Predictions of a model fitted to DFT for known or invented materials

Th3S2P2(1 1 0) (space group I4/mmm) / ML-r2SCAN / surface energy 0.81 J/m2